Estimates from a network trained on simulations for real and hypothetical materials.

- Al$_5$RhHf$_3$ (Cmcm): ML-DFT-r2SCAN estimated energy band gap 0.0 eV
- AlNdGe$_2$O$_7$ (P2$_1$/c), neodymium diffusion via vacancies, ion charge: 1, path: the easiest: ML-r2SCAN on a learned potential's paths migration energy barrier 3.0 eV
- Sr$_6$RhAg (Fm$\bar{3}$m): ML-DFT-r2SCAN estimated energy band gap 0.0 eV
- MgCrVP$_2$O$_8$F$_2$ (P1): ML-r2SCAN+U estimated energy band gap 1.5 eV
- C$_{11}$H$_{16}$N$_2$O$_6$Zn (P1), (011) slab: ML-DFT-r2SCAN VBM depth below vacuum 6.1 eV
- Sc4Ru2CuGa (R-3m): ML-DFT-r2SCAN estimated energy band gap 0.0 eV
- Sr4SeS3 (C2/m), Sr vacancy, in the growth that favours it most: ML-r2SCAN+rVV10 with HSE06 band edges (remark: further charges may be stable) defect formation energy with E$_F$ halfway between the VBM and CBM 1.4 eV
- ordered SiTe$_{0.5}$S$_{0.5}$ (Pmc2$_1$), (012) slab: ML-DFT-r2SCAN specific surface energy 0.1 J/m²
- Ru–4H-SiC (000$\bar{1}$) interface: ML-r2SCAN with HSE06 band edges (remark: this method failed a lab check) n-type Schottky barrier height 1.2 eV
- RhTe$_2$–Si (110) interface, with segregated Sb: ML-DFT-r2SCAN interface energy per unit area 0.5 J/m²
- amorphous S94Mg6 oxide: ML-DFT-r2SCAN (remark: a learned potential made the glass) static dielectric constant ε$_0$ 5.9
- BaTi$_{0.5}$Ge$_{0.5}$O$_3$/NaSbO$_3$ interface on Sr$_{0.5}$Pb$_{0.5}$Zr$_{0.75}$Sn$_{0.25}$O$_3$(001): an ML model of a dielectric-dependent hybrid + SOC (remark: this method failed a lab check) VBO (BaTi$_{0.5}$Ge$_{0.5}$O$_3$ − NaSbO$_3$) 0.6 eV